Estimated by a model fitted to DFT

{"compound": "V(110)/RuB2(110)", "method": "surrogate r2SCAN+rVV10", "remark": "this method has passed no lab check, and failed one on pairs that react", "separation work [J/m²]": 5.43}
{"compound": "rhombohedral Ag3AsSe3(11-20) on rhombohedral RbErO2(10-14)", "method": "surrogate r2SCAN+rVV10", "ideal work of separation (W_sep) [J/m²]": 0.75}
{"compound": "rhombohedral B13C2(01-12) on trigonal TiS2(0001)", "method": "surrogate r2SCAN+rVV10", "remark": "this method failed a lab check: work of separation", "ideal work of separation (W_sep) [J/m²]": 1.68}
{"compound": "tetragonal BaS3(001) on cubic Y2Ti2O7(100)", "method": "surrogate r2SCAN+rVV10", "ideal work of separation (W_sep) [J/m²]": 0.91}
{"compound": "Pnma CaSnO3(100) on P4/nmm WO3(001)", "method": "surrogate r2SCAN+rVV10", "ideal work of separation (W_sep) [J/m²]": 1.07}
{"compound": "hexagonal Nd(0001) on hexagonal YCu5(11-21)", "method": "surrogate r2SCAN+rVV10", "ideal work of separation (W_sep) [J/m²]": 2.44}
{"compound": "hexagonal MoC(10-10) on cubic YB6(110)", "method": "surrogate r2SCAN+rVV10", "ideal work of separation (W_sep) [J/m²]": 4.45}
{"compound": "tetragonal NbP(001) on trigonal SrMg2Sb2(0001)", "method": "surrogate r2SCAN+rVV10", "remark": "this method failed a lab check: work of separation", "ideal work of separation (W_sep) [J/m²]": 1.92}